ScCr(BO₃)₂ (R3̄, #148) was studied in ML-r2SCAN+U, where its ab-plane effective electron mass equals 2.00 m_e.
KAlSb₄P₄O₁₉ (P4mm, #99) was studied in ML-r²SCAN, where its ab-plane effective electron mass equals 1.31 m_e.
Within ML-r2SCAN+rVV10, KPbYCl6 (P-31c) is found to have an ab-plane effective electron mass of 3.3 m_e.
Within ML-r2SCAN+rVV10, K3Sc3USe8 (R-3m) is found to have an ab-plane effective electron mass of 3.1 m_e.
Rb₂ThI₂Cl₄ (I4/mmm, #139) was studied in ML-r2SCAN+rVV10, where its ab-plane effective electron mass equals 15.0 m_e.
Tl2PbPtO6 (R3) was studied in ML-r²SCAN, where its ab-plane effective electron mass equals 0.64 m_e.
La₆MgZr₂S₁₄ (P3, #143) was studied in ML-r²SCAN, where its ab-plane effective electron mass equals 3.2 m_e.
Within ML-r²SCAN, Be₂Si₈C₉ (P4̄m2, #115) is found to have an ab-plane effective electron mass of 0.30 m_e.
Sr2PbO4 (I4/mmm) was studied in ML-r²SCAN, where its ab-plane effective electron mass equals 0.38 m_e.
Within ML-r2SCAN+rVV10, Cs2MgSnS4 (I-4) is found to have an ab-plane effective electron mass of 0.49 m_e.
CoSnTaO₆ (P4₂nm, #102) was studied in ML-r2SCAN+U, where its ab-plane effective electron mass equals 1.78 m_e.
Sr2NiBr6 (P-31m) was studied in ML-r2SCAN+U+rVV10, where its ab-plane effective electron mass equals 15.5 m_e.
Within ML-r²SCAN, K₂TeO₂F₄ (I4/m, #87) is found to have an ab-plane effective electron mass of 0.92 m_e.
Within ML-r²SCAN, Ca₃LaH₉ (P3̄m1, #164) is found to have an ab-plane effective electron mass of 0.83 m_e.
Within ML-r²SCAN, NaGaH6 (R-3m) is found to have an ab-plane effective electron mass of 0.49 m_e.
Within ML-r2SCAN+rVV10, Gd₂Te₂Se (R3m, #160) is found to have an ab-plane effective electron mass of 0.65 m_e.
K₂BaU₂S₇ (I4/mmm, #139) was studied in ML-r2SCAN+U, where its ab-plane effective electron mass equals 5.1 m_e.
Within ML-r2SCAN+rVV10, Ba₂O(OH)₂ (P3̄m1, #164) is found to have an ab-plane effective electron mass of 0.60 m_e.
SrVF₆ (R3̄, #148) was studied in ML-r²SCAN, where its ab-plane effective electron mass equals 15.0 m_e.
Within ML-r2SCAN+U, BaLaSrTaO6 (I-4) is found to have an ab-plane effective electron mass of 1.05 m_e.
Within ML-r2SCAN+rVV10, Zn₂In₂Te₅ (P3̄m1, #164) is found to have an ab-plane effective electron mass of 0.134 m_e.
NaBa₄P₃O (I4/mcm, #140) was studied in ML-r2SCAN+rVV10, where its ab-plane effective electron mass equals 1.09 m_e.
Within ML-r²SCAN, BeAlAsS (R3m) is found to have an ab-plane effective electron mass of 0.35 m_e.
CaAl2C2 (P-3m1) was studied in ML-r²SCAN, where its ab-plane effective electron mass equals 0.29 m_e.